At the ML-r2SCAN level, the SnTi<sub>3</sub>O<sub>7</sub>(001) surface (P2<sub>1</sub>, monoclinic) shows a VBM depth below vacuum of 5.70 eV. At the ML-r2SCAN level, the (001) surface of La32PN31 (P4mm) shows a VBM depth below vacuum of 2.64 eV. At the ML-r2SCAN+rVV10 level, the Bi<sub>2</sub>GeSe<sub>4</sub>(0001) surface (R-3m, rhombohedral) shows a VBM depth below vacuum of 5.87 eV. According to ML-r2SCAN, the (010) surface of Mg5CrS6 (C2/m) has a VBM depth below vacuum of 4.02 eV. According to ML-r2SCAN, the SrRa<sub>2</sub>Sb<sub>2</sub>(100) surface (P2<sub>1</sub>/c, monoclinic) has a VBM depth below vacuum of 3.28 eV. At the ML-r2SCAN level, the K<sub>3</sub>SbSeS<sub>3</sub>(110) surface (Cmc2<sub>1</sub>, orthorhombic) shows a VBM depth below vacuum of 4.91 eV. According to ML-r2SCAN, the AlInF<sub>4</sub>(110) surface (C2/c, monoclinic) has a VBM depth below vacuum of 5.62 eV. According to ML-r2SCAN, the (110) surface of Bi3AsS3 (P21/m) has a VBM depth below vacuum of 5.10 eV.